A fitted model's guesses for possibly hypothetical materials.

1. stack of two NiC4N2H8O4 monolayers: ML-r2SCAN+rVV10 (remark: this method failed a lab check) work of separation 0.549 J/m²
2. Mo(110) on BeAl2O4(100) (olivine structure): ML-r2SCAN+rVV10 with HSE06 band edges electron barrier 4.62 eV
3. Sr2YCu2Si2 (space group #166), (0001) surface plane: ML-r2SCAN+rVV10 work function 3.37 eV
4. a-Ge24P8Se68: ML-r2SCAN with HSE06's shift (remark: a learned potential made the glass; this method failed a lab check) estimated Tauc gap 1.67 eV
5. stack of two Br2PTe2 monolayers: ML-r2SCAN+rVV10 (remark: this method failed a lab check) work of separation 0.243 J/m²
6. monolayer MoS2 on HfSiS: ML-r2SCAN+rVV10 with HSE06 band edges (remark: this method failed a lab check) electron barrier 0.66 eV
7. CdO–Al0.6875Ga0.3125N heterointerface, pseudomorphic on Cd0.25Zn0.75O(0001): ML-HSE06 with spin–orbit coupling (remark: this method failed a lab check) electron barrier from the first layer into the second 1.72 eV
8. NaAlO2 (space group P63/mmc), (10-10) surface, from the bulk band edges: ML-HSE06 ionization potential 6.19 eV
9. Ti3V2N5 (space group #194): ML-r²SCAN bulk modulus 277 GPa
10. TiNb2Zn (space group P4mm), (113) surface: ML-RPBE adsorption energy of O by RPBE -2.60 eV
11. K6Na3GaSb4 (space group #194), Si at the Ga position (Si(Ga)), under the most favorable growth conditions for the defect: ML-r2SCAN+rVV10 with HSE06 band edges (remark: further charges may be stable) formation energy with Fermi level in mid gap 0.29 eV
12. HfC3Pt8 (space group #156): ML-r²SCAN shear modulus 71 GPa
13. InTi3N2 (space group P63/mmc), (10-10) surface: ML-RPBE adsorption energy of H by RPBE -0.40 eV
14. TaCuAl2 (space group #123), (1 0 2) surface plane: ML-r²SCAN work function 4.60 eV
15. Sr3Ca8V4PtAu4 (space group #129): ML-r²SCAN bulk modulus 36.7 GPa
16. BaNd2MnO5 (space group #140): ML-HSE06 (remark: 4f levels left out) estimated band gap 3.49 eV
17. CaNi5Ga2 (space group #71), (0 1 1) surface plane: ML-r²SCAN surface energy 1.61 J/m²
18. PaZn (space group #71): ML-r2SCAN+rVV10 bulk modulus 101 GPa
19. TiSi2(001) (Fddd)/MgS(100), fit 2: ML-r2SCAN+rVV10 with HSE06 band edges (remark: this method failed a lab check) electron barrier 1.22 eV
20. uranium diarsenide (UAs2) (space group #65): ML-r2SCAN+rVV10 shear modulus 58 GPa
21. a-Ag23Sb38Se39: ML-r2SCAN with HSE06's shift (remark: a learned potential made the glass; this method failed a lab check) estimated Tauc gap 0.57 eV
22. SrCa2MgTe4 (space group #166), at 300 kelvin: ML-r2SCAN+rVV10 isotopically pure lattice thermal conductivity 3.19 W/(m K)
23. Mn5Ti(PO4)6 (space group P21): ML-r2SCAN+U and HSE06 electronic permittivity 3.44
24. Nb2O2(SO4)3 (space group #33), (1 0 0) surface plane: ML-r²SCAN ionization potential 8.99 eV